{"compound": "YHf2Si", "space_group": "Cmcm", "method": "ML-r2SCAN meta-GGA", "Drude plasma energy ħΩ_p [eV]": 2.4}